A fitted model's guesses for real and hypothetical materials (not simulated directly):

Crystal  Symmetry  Functional  Result
orthorhombic Ca1 Ni2 Ru6 Sr12  Imm2, no. 44  ML-DFT (r2SCAN)  resistivity times mean free path along worst axis 77 ×10⁻¹⁶ Ω m²
monoclinic Cu6 Pt1 S1 Se9 Ta1 V1  Pm, no. 6  ML-hybrid DFT (HSE06)  predicted band gap with spin-orbit coupling 1.0 eV